These calculated values have been blurred a little, so none is exact

[approximate HSE06] GeO2 (P42/mnm), Hf migration by the interstitial mechanism, rutile, charge +4 (remark: In r2SCAN a form with the displaced host atom further from the guest, or the host further rearranged, lies up to 0.7 eV below the lowest compact form): kinetic barrier to long-range diffusion (along [0 0 1]) = 2.1 eV
[approximate HSE06] bulk hexagonal BN, Cu atom at an interstitial site in the 0 charge state, unpaired electrons: 1: migration enthalpy (within the (0 0 1) plane) = 0.49 eV
[approximate HSE06] Y2O3 (Ia-3), interstitial Cu [+1], bixbyite (remark: The test that the top is a first-order saddle didn't settle): migration enthalpy (in all three dimensions) = 0.86 eV